Neural-network predictions for known or invented materials (not first-principles results).

With ML-r²SCAN, we obtain for Zr₄SiB in No. 124 a ν of 0.233.

Calculations on BaMgAl in P4/nmm with ML-r²SCAN yield a ν of 0.229.

With ML-r2SCAN+rVV10, we obtain for niobium sulfide (Nb₂S₅) in No. 166 a ν of 0.290.

Calculations on chromium calcium aluminum silicide (CrCaAl₂Si₂) in No. 194 with ML-r²SCAN yield a ν of 0.202.

With ML-r²SCAN, we obtain for Li3NiIr5Zn in I-4m2 a ν of 0.319.

With ML-r2SCAN+rVV10, we obtain for C₄H₃CsN₂O in No. 14 a ν of 0.335.

With ML-r²SCAN, we obtain for Y₄CBS₂ in No. 164 a ν of 0.229.

With ML-r²SCAN, we obtain for TiLaSbC in P63mc a ν of 0.300.

Calculations on V2Pd3S8 in Pbam with ML-r²SCAN yield a ν of 0.214.

Calculations on calcium aluminum copper arsenide (Ca₂AlCu₃As₄) in No. 115 with ML-r²SCAN yield a ν of 0.341.

With ML-r²SCAN, we obtain for the Hf-V-Ti compound Hf₂VTi₃ in No. 166 a ν of 0.341.

Calculations on gadolinium hafnium scandium nitride (Gd₂HfScN) in No. 123 with ML-r²SCAN yield a ν of 0.240.

With ML-r2SCAN+rVV10, we obtain for ZnCd₂Li₆Si₃Se₁₂ in No. 82 a ν of 0.312.

Calculations on BaZn3CuAg3Pd16 in F-43m with ML-r²SCAN yield a ν of 0.377.

Calculations on the Mn-Al compound Mn₂Al₃ in No. 12 with ML-r²SCAN yield a ν of 0.191.

Calculations on the La-Al-Mg compound La₄Al₆Mg₁₉ in No. 197 with ML-r2SCAN+U yield a ν of 0.240.